Surrogate-model predictions

| crystal | system | functional | result |
|---|---|---|---|
| ferroelectric orthorhombic HfO2 | one Al atom in place of a host Hf atom paired with S occupying one O site at nearest-neighbour distance | ML-predicted HSE06 | fixed-charge binding energy for Al_Hf(-1) + S_O(0) → Al_Hf–S_O(-1) 1.08 eV |
| 4H-SiC | In at a site normally held by C in the first coordination shell of a single In atom replacing Si | ML-HSE06 | charge-conserving binding energy for In_C(+2) + In_Si(-1) → In_C–In_Si(+1) 1.41 eV |